{"compound": "PbFCl-type NdSF (001)/TiO2 (100) [P42/mnm] junction, lattice match 2", "method": "ML-r²SCAN+rVV10 with HSE06 band edges", "remark": "4f levels left out", "valence band offset ΔEv (positive if lower in TiO2) [eV]": 1.30}
{"compound": "1L-WSSe (S side down)/Al (110) interface", "method": "ML-r²SCAN+rVV10", "unrelaxed interfacial cleavage energy [J/m^2]": 0.59}
{"compound": "orthorhombic ytterbium fluoride", "method": "ML-r2SCAN", "directionally averaged lattice thermal conductivity κl at 300 K for a monoisotopic composition (Peierls–Boltzmann equation, r2SCAN) [W/m·K]": 4.3}
{"compound": "Rh2Si on 3C-SiC(110)", "method": "ML-r²SCAN with HSE06 band edges", "remark": "this method failed a lab check", "Schottky barrier to the conduction band [eV]": 0.69}
{"compound": "Li2S5", "space_group": "Pnma", "method": "ML-r2SCAN", "high-frequency dielectric constant ε∞ (r2SCAN)": 4.88}
{"compound": "MgBe2Ti5CN6", "space_group": "R3m", "method": "ML-r2SCAN", "ħω_p [eV]": 4.05}
{"compound": "NaMnPO4 (sodium manganese phosphate)", "space_group": "Pnma", "method": "ML-r²SCAN+U and HSE06", "high-frequency relative permittivity": 2.68}
{"compound": "Sr2BiV3O11 (strontium bismuth vanadium oxide)", "space_group": "P-1", "system": "Pd_Bi", "method": "ML-HSE06", "remark": "further charges may be stable", "(1+/0) level relative to the valence band maximum [eV]": 0.94}